Gd15BiO24 [Imma, No. 74]; ML-HSE; predicted band gap: 4.04 eV